Source of all values: a machine-learned model estimating the named method's output, not calculations or measurements. Some random noise has been added.

The table lists the ML-estimated HSE06 binding energy (cost of moving the two defects far apart, all species neutral) for a defect pair in SiGe, ordered as zinc blende (the real alloy is random) with Au occupying one Ge site next to an extra O atom between lattice sites as about 0.4 eV.
Within ML-estimated HSE06, the pair dissociation energy (energy needed to split the neutral pair into isolated neutral defects) for the Ti_Si substitutional defect next to substitutional Hf in Si comes to about 2.1 eV.
Q: What is the ML-estimated HSE06 interstitial binding energy (relative to the existing neutral cluster and a distant neutral interstitial, positive if bound) for a single Ni interstitial bound to a vacancy decorated with one B on adjacent substitutional sites in Si? A: 3.4 eV.
Modelling a vacancy decorated with one Zn on adjacent substitutional sites in Ge (Fd-3m) after capturing an interstitial Cu atom (remark: all defects neutral) with ML-estimated HSE06, one finds that the interstitial-to-cluster binding energy is 2.84 eV.
In the ML-estimated HSE06 description of silicon containing the Hf interstitial attached to a vacancy whose nearest neighbours include four As (remark: all defects neutral), the incremental interstitial binding energy is 1.7 eV.
